Compound; Symmetry; Functional; Hole mass [m_e]
Ga₄GeSe₇; P3̄m1; ML-r²SCAN+rVV10; 1.37